According to ML-r2SCAN+rVV10, BaF₂(111) with a TiN(001) overlayer (remark: this method failed a lab check) has a work of separation of 0.57 J/m².
According to ML-r2SCAN+rVV10, NbO(110) with an In(101) overlayer (remark: this method failed a lab check) has a work of separation of 2.15 J/m².
At the ML-r2SCAN+rVV10 level, La(111) on Ti2N(110) (anti-rutile structure) (remark: this method failed a lab check) shows a work of separation of 2.57 J/m².
According to ML-r2SCAN+rVV10, ZnAl₂O₄(001) with a Ga(010) overlayer (remark: this method failed a lab check) has a work of separation of 0.63 J/m².
According to ML-r2SCAN+rVV10, BeAl₂O₄(100) with a Ga(010) overlayer (remark: this method failed a lab check) has a work of separation of 1.37 J/m².
At the ML-r2SCAN+rVV10 level, Pt3Sn(111) on Ni2Si(210) (Co2Si structure) (remark: this method failed a lab check) shows a work of separation of 3.38 J/m².
At the ML-r2SCAN+rVV10 level, Mo-terminated Mo₃Si(110) with a Ni(001) overlayer (remark: this method failed a lab check) shows a work of separation of 4.82 J/m².
At the ML-r2SCAN+rVV10 level, NiSi₂(111) with a Ni(111) overlayer (remark: this method failed a lab check) shows a work of separation of 3.68 J/m².
According to ML-r2SCAN+rVV10, WO₃(1̄01) with a Sb(0001) overlayer (remark: this method failed a lab check) has a work of separation of 0.35 J/m².
According to ML-r2SCAN+rVV10, Pt₂Si(100) with a NiAl(110) overlayer (remark: this method failed a lab check) has a work of separation of 3.19 J/m².
At the ML-r2SCAN+rVV10 level, polar orthorhombic hafnia-structured ZrO₂(210) with an Al(001) overlayer (remark: this method failed a lab check) shows a work of separation of 1.17 J/m².
According to ML-r2SCAN+rVV10, rutile-structured TiO₂(101) with an Al₃Sc(111) overlayer (remark: this method failed a lab check) has a work of separation of 1.65 J/m².